Estimates for ideal, clean interfaces

Al(111) on ZrO2(110) (polar orthorhombic hafnia structure) by ML-predicted r2SCAN+rVV10 (remark: this method failed a lab check: a work of adhesion's change between two substrates) => reversible work per unit area to separate the interface into two free surfaces 1.44 J m-2
RbSmO₂(10-14) (R-3m)/GdTaO₄(010) (P2/c) by ML-predicted r2SCAN+rVV10 => work per unit area to separate the interface into two free surfaces 0.98 J m-2
F-43m ScNiBi(110) on R-3m RbSmO2(10-14) by ML-predicted r2SCAN+rVV10 => work per unit area to separate the interface into two free surfaces 0.98 J m-2
CdSe(10-10) (P6₃mc)/AlO₂H(100) (Pnma) by ML-predicted r2SCAN+rVV10 => work per unit area to separate the interface into two free surfaces 0.32 J m-2
BeSiN₂(100) (Pna2₁)/Te(10-10) (P3₁21) by ML-predicted r2SCAN+rVV10 => work per unit area to separate the interface into two free surfaces 0.79 J m-2
Al(111) (Fm-3m)/ScRh₃(111) (Pm-3m) by ML-predicted r2SCAN+rVV10 => work per unit area to separate the interface into two free surfaces 4.6 J m-2
PrB₆(111) (Pm-3m)/Na₂Te(111) (Fm-3m) by ML-predicted r2SCAN+rVV10 (remark: this method failed a lab check: work of separation) => work per unit area to separate the interface into two free surfaces 0.4 J m-2
ZrB₂(10-11) (P6/mmm)/TlBr(110) (Pm-3m) by ML-predicted r2SCAN+rVV10 (remark: this method failed a lab check: work of separation) => work per unit area to separate the interface into two free surfaces 0.97 J m-2
CuAlO₂(10-10) (P6₃/mmc)/SrHfO₃(010) (Pnma) by ML-predicted r2SCAN+rVV10 => work per unit area to separate the interface into two free surfaces 1.12 J m-2
ErSb(100) (Fm-3m)/BaSnO₃(100) (Pm-3m) by ML-predicted r2SCAN+rVV10 (remark: this method failed a lab check: work of separation) => work per unit area to separate the interface into two free surfaces 2.24 J m-2
Co(0001) on NaCl(110) (rock salt structure) by ML-predicted r2SCAN+rVV10 (remark: this method failed a lab check: a work of adhesion's change between two substrates) => reversible work per unit area to separate the interface into two free surfaces 0.62 J m-2
Pm-3m HoHg(100) on Pnma TiSi(001) by ML-predicted r2SCAN+rVV10 => work per unit area to separate the interface into two free surfaces 2.73 J m-2
NbN(10-11) (P-6m2)/Ag₃Sn(100) (Pmmn) by ML-predicted r2SCAN+rVV10 => work per unit area to separate the interface into two free surfaces 2.72 J m-2
Zn(0001)/TiAl-terminated Ti₃AlC(001) interface by ML-predicted r2SCAN+rVV10 (remark: this method has passed no lab check, and failed one on pairs that react) => reversible work per unit area to separate the interface into two free surfaces 2.12 J m-2
Ag(001) on LaInO3(001) (orthorhombic perovskite structure) by ML-predicted r2SCAN+rVV10 (remark: this method failed a lab check: a work of adhesion's change between two substrates) => reversible work per unit area to separate the interface into two free surfaces 1 J m-2
GaN(110) (F-43m)/Li₃PO₄(100) (Pnma) by ML-predicted r2SCAN+rVV10 => work per unit area to separate the interface into two free surfaces 0.64 J m-2